Machine-learning estimates, not calculations

estimated HSE06 gives N on O's site next to a vacancy of Hf in monoclinic HfO2 (remark: shallow levels aren't counted) a ε(-3/-5) referenced to the valence band edge of 3.26 eV.